Machine-learning estimates for known or invented materials (not calculations)

compound, symmetry, case, functional, remark, result
NaAgNpTe3, Cmcm, -, ML-r2SCAN+rVV10, -, spacing between the uppermost valence band and the next one of like spin 0.016 eV
C6H8CdBr2B2, P21/m, -, ML-r2SCAN+rVV10, -, elastic modulus 15.3 GPa
AuAl2TiS5, P42/nnm, -, ML-r2SCAN, -, density of states at the Fermi level 0.189 per eV per atom
Sc4PdIr2Al, R-3m, -, ML-r2SCAN, -, optical reflectivity R at 633 nm 44.2 %
P-3m1 BaMg2P2(10-11) on C2/m Ga2O3(100), -, -, ML-r2SCAN+rVV10 with HSE06 band edges, -, ΔEc (BaMg2P2 relative to Ga2O3) 0.95 eV
Sr6AgZn5, Cmmm, -, ML-r2SCAN, -, density of states at the Fermi level 0.70 per eV per atom
Sc3Zr3NbN8, R-3m, -, ML-r2SCAN, -, imaginary part of the interband dielectric function at 0.5 eV 5.5
ZrO(SeO4), C2/c, -, ML-r2SCAN, -, energy spacing of the two uppermost valence bands 0.115 eV
Sc2TaPd, P4/mmm, -, ML-r2SCAN, -, elastic stiffness C12 82 GPa
Al(001)/Ti-terminated 211 MAX-type Ti2SnC(0001), -, -, ML-r2SCAN+rVV10, -, equilibrium interfacial distance d0 2.21 Å
Al5Sb3Se3, Pmm2, calculated at 300 K, ML-r2SCAN+rVV10, -, thermal diffusivity of the lattice 7.7 mm²/s
Ta5W4Cu, P4/mmm, -, ML-r2SCAN, -, energy width ΔE of the hyperbolic window 0.000 eV
Cs5BiTe4O16, C2/c, -, ML-r2SCAN shifted to the HSE06 gap, -, birefringence in the long-wavelength limit 0.032
NaCuZrSe3, Pnma, -, ML-r2SCAN+rVV10 shifted to the HSE06 gap, -, n at 589 nm 3.39
ZnCaSe2, Pmn21, -, ML-r2SCAN+rVV10, -, CB1–CB2 separation 0.57 eV
ordered GeS0.25Se0.75, R3m, -, ML-r2SCAN+rVV10, -, "estimated direct band gap deformation potential ∂Eg,dir/∂ln V 3.05 eV"
ordered Ba0.25Sr0.75Ir2, R3m, -, ML-r2SCAN, -, imaginary part of the interband dielectric function at 0.75 eV 44.1
film of C2/m NbAs2(20-1) on Fm-3m GeTe(111), -, -, ML-r2SCAN+rVV10, -, dipole potential step across the interface 0.59 eV
Hf2Co2Al, P4/mbm, -, ML-r2SCAN, -, universal anisotropy factor AU 0.42
Bi4Pb3O12, I-43d, -, ML-r2SCAN, -, largest shear piezoelectric strain coefficient 6.2 pC/N
Ca7Co8N8, P-4m2, -, ML-r2SCAN, -, unsigned degree of spin polarisation at EF 0.8 %
Li9NS3, Pm-3m, at 300 K, ML-r2SCAN, -, lattice thermal conductivity 3.7 W/mK
GaNbF6, R-3, "missing F atom (V_F), growth conditions giving the lowest defect formation energy", ML-r2SCAN with HSE06 band edges, further charges may be stable, ΔEf(q = +1) with the Fermi energy at the VBM -0.72 eV
CaCuAl3, I4mm, -, ML-r2SCAN, -, elastic modulus 109 GPa